Estimates, from a fitted model

Columns: ML-estimated band gap [electronvolts]; ML-estimated bulk modulus [GPa]; ML-estimated thermal conductivity [W/(cm K)]; ML-estimated formation energy [eV/at.]
Te0.98S0.02O3, 3.1, 100, 0.22, -1.02
InMg2NbO6, 4.1, 161, 0.041, -2.74
Cd0.84Zn0.16S, 2.6, 62, 0.055, -0.81
Li14N6O3V2, 3.0, 76, 0.046, -1.30
Cd0.39Zn0.61O (space group Fm-3m), 3.1, 162, 0.046, -1.57
Ag2ZnSn0.4Ge0.6S4, 2.2, 59, 0.0062, -0.48
Cl21Er5Rb6, 6.6, 19.1, 0.010, -2.52
O5Tb2Zr, 4.7, 147, 0.034, -3.86
Br4Hg3MgO2, 2.6, 26.4, 0.0060, -1.01
F35S8Sb7 (space group P21/c), 4.4, 12.9, 0.009, -1.91
Ca2NiOs0.95S0.05O6, 0.37, 166, 0.027, -2.16
TlGaSnS4, 2.3, 23.8, 0.009, -0.65
ClCs6Sc21Se34, 1.4, 41.1, 0.016, -1.88
CdBr1.99I0.01, 4.7, 21.7, 0.014, -1.09
K1.8Tl0.2Se, 2.0, 18.5, 0.010, -1.22
BrHo2InSe4, 1.8, 44.5, 0.008, -1.60
NaInS0.23Se1.77, 2.5, 38.9, 0.009, -0.97
Ba8Tl4Ga10Se25, 2.4, 30.0, 0.0060, -1.29
Rb1.54Cu0.43Ti7.57O16, 2.6, 136, 0.021, -3.14
In2Se5Sr2, 2.2, 40.6, 0.008, -1.38
KLiS3Si, 4.0, 24.5, 0.014, -1.30
Tl2MnC3.9Ge0.1N4 (space group P21/c), 3.1, 24.1, 0.017, 0.20
CuK2Se4Sn, 1.5, 21.6, 0.0072, -0.82
O4SbY, 4.3, 158, 0.056, -2.70